monoclinic Gd2Sn4O11 (C2/c) (T/K = 300) was studied in ML-DFT (r2SCAN), where its lattice thermal diffusivity equals 1.77 mm²/s.
Within ML-r²SCAN+rVV10, KSrBiWO6 (F-43m) is found to have a cell volume per atom of 14.8 A^3/atom.
Within ML-DFT (r2SCAN), tetragonal AcY2InN (P4/mmm) is found to have a hyperbolic bandwidth of 0.000 eV.
Within ML-r²SCAN+rVV10, monoclinic ZrSnSiO6 (Cm) is found to have an estimated V(dE_g/dV) of -7.26 eV.
hexagonal La3AgGeS7 (P63) (T/K = 300) was studied in ML-r²SCAN+rVV10, where its median MFP of heat-carrying phonons equals 41 nm.
FrRaZn3As3 (F-43m) was studied in ML-DFT (r2SCAN), where its net magnetic moment μ equals 0.000 μB/atom.
ZnMg4 (I4/mmm) was studied in ML-DFT (r2SCAN), where its interband contribution to ε2 at 1 eV equals 54.6.
cubic MnVNiSn3O11 (P-43m) was studied in ML-r²SCAN+U, where its average sound speed v_avg equals 4.20 km/s.
Within ML-DFT (r2SCAN), tetragonal ThZrO4 (I41/a) is found to have a hole effective mass along the c axis of 2.50 m_0.
monoclinic BiZn16Al15O16As16 (Cm) was studied in ML-r²SCANh, where its mass per unit volume equals 4.80 g/cm^3.
monoclinic Na3BiTi2Nb2O12 (C2) was studied in ML-r²SCAN+SOC, where its spin-splitting energy ΔE (CB) equals 16.0 meV.
Within ML-r²SCAN+U, monoclinic RbCuCrF6 (P21/c) is found to have an elastic constant C12 of 32 GPa.
Within ML-r²SCAN+U, rhombohedral Ca2PdTiO6 (R3) (T/K = 300) is found to have a phonon frequency below which 90% of the heat is carried of 222 cm-1.
Within ML-DFT (r2SCAN), monoclinic SrCdB2O5 (P21/c) is found to have an electron effective mass for density of states calculations of 0.51 m_0.
tetragonal ZrTaZn2Ge4 (P4mm) was studied in ML-DFT (r2SCAN) (remark: probably metallic, and in good metals electrons carry most of the heat), where its κL,min equals 0.96 W/(m·K).
Within ML-DFT (r2SCAN), hexagonal Sc3Mg3CoGe2 (P-62m) is found to have an interband contribution to ε2 at 1.25 eV of 25.3.
Within ML-r²SCAN+SOC, orthorhombic GaBi4Te6AsS3 (Fdd2) is found to have a r2SCAN Eg w/ SOC of 0.54 eV.
Within ML-r²SCAN+U, monoclinic ZnNiF4 (P21/c) (T/K = 300) is found to have a median phonon group velocity (heat-carrying modes) of 2.78 km/s.
trigonal TiV2Al4 (P-31m) was studied in ML-DFT (r2SCAN), where its vF,rms equals 2.75 ×10⁵ m/s.
tetragonal V4Ga (I4/mmm) was studied in ML-DFT (r2SCAN), where its colour parameter L* equals 78.7.
orthorhombic Cr3Mn3Ge4 (Amm2) was studied in ML-DFT (r2SCAN), where its electrical resistivity times electron mean free path (ρ·λ) for transport along the best axis equals 20.3 ×10⁻¹⁶ Ω m².
Within ML-DFT (r2SCAN), tetragonal HoCuIn5 (P4/mmm) is found to have a maximum plasma frequency of 6.22 eV.
Within ML-hybrid DFT (HSE06), a substitutional N impurity at the S site (N_S) in trigonal PtS2 (P-3m1) (remark: further charges may be stable) is found to have a charge-state transition level (0/-1) under the CBM of 0.39 eV.
Within ML-DFT (r2SCAN), rhombohedral Y2Ni3Ir (R-3m) is found to have an imaginary part of the dielectric function at 633 nm of 23.6.